{"compound": "Ga(010) on KTaO3(110) (cubic perovskite structure)", "method": "ML-r²SCAN+rVV10", "remark": "this method failed a lab check", "interfacial work of separation [J m⁻²]": 0.88}
{"compound": "ZrWC2 (10-10) surface", "space_group": "P63/mmc", "method": "ML-r2SCAN", "surface energy σ [J m⁻²]": 2.77}